Output of a DFT surrogate for real and hypothetical materials (not calculations):

CaAs2O6 (001) in P2_1/c, monoclinic, from the bulk band edges / ML-HSE06 / ionization energy: 8.82 eV
ordered Cd0.5Zn0.5Te0.75Se0.25 (13-1) in C2, monoclinic, from the bulk band edges / ML-r2SCAN+rVV10 / ionization energy: 5.51 eV